Note: every value here is a machine-learned estimate of the named method's result; none was calculated or measured. Some random noise has been added.

Checked the estimated DFT-HSE06 binding energy of the complex (neutral defects, positive if bound) for Mn on Ge's site next to N on Si's site in zinc-blende SiGe (F-43m, an ordered alloy) and got 1.8 eV.
In the case of the cadmium–hafnium complex (CdSi–HfGe) in zinc-blende SiGe (F-43m, an ordered alloy), the pair binding energy (neutral defects, energy cost of separating the pair) from estimated DFT-HSE06 is 0.6 eV.
Note on a single AlP3V defect in diamond-cubic Ge (Fd-3m): cluster binding energy (isolated neutral vacancy and dopants minus the neutral cluster) with estimated DFT-HSE06 is 4.46 eV.
The short answer is that the estimated DFT-HSE06 binding energy (positive if they attract) (between neutral defects) for Nb on Si's site next to interstitial Hf in diamond cubic Si (Fd-3m) is 1.8 eV.
The table lists the estimated DFT-HSE06 attachment energy (one extra neutral interstitial joining a neutral cluster, positive if bound) for a vacancy decorated with four In on adjacent substitutional sites in diamond cubic Si (Fd-3m) after capturing an interstitial Cr atom as 1.4 eV.
Estimated DFT-HSE06 binding energy (positive if they attract) (between neutral defects) for the Cu–Al complex (Cu_Si–Al_i) in diamond cubic silicon (Fd-3m, #227): 3.5 eV.
When As on Si's site next to interstitial Ni in diamond cubic Si (Fd-3m) is treated with estimated DFT-HSE06, the binding energy of the complex for neutral defects (positive = bound) is 0.2 eV.
Turning to a Na–As defect pair (Na(Si)–As(Si)) in silicon, the estimated DFT-HSE06 pairing energy (positive = bound) for neutral pair from neutral constituents amounts to about 1.98 eV.
Estimated DFT-HSE06 binding energy E<sub>b</sub> (neutral defects, energy cost of separating the pair) for the Sn-S pair (Sn<sub>Si</sub>–S<sub>Si</sub>) in diamond cubic Si: 0.63 eV.
The entry for a pair made of a Co atom occupying a Si lattice site and Pt at an interstitial site in zinc-blende Si0.5Ge0.5 (ordered alloy) records the estimated DFT-HSE06 binding energy of the complex (isolated defects minus complex) for neutral pair from neutral constituents as about 1.7 eV.
Estimated DFT-HSE06 puts the E_bind (positive if bound) for neutral defects for the complex formed by a Na substitutional on Ge and a Zr interstitial in zincblende SiGe (ordered alloy structure) at 2.9 eV.
Density functional theory with estimated DFT-HSE06 puts the pairing energy (positive = bound) for neutral pair from neutral constituents for O on Si's site next to interstitial Zr in diamond cubic Si (Fd-3m) at 2.75 eV.
Estimated DFT-HSE06 complex binding energy for neutral defects (positive if bound) for Au_Ge-Mn_i in diamond-cubic Ge: 1.33 eV.
The estimated DFT-HSE06 number for the complex binding energy for neutral pair from neutral constituents (positive means attraction) of a nearest-neighbor V_Si–Br_Ge pair in zinc-blende Si0.5Ge0.5 (ordered alloy) is 2.91 eV.
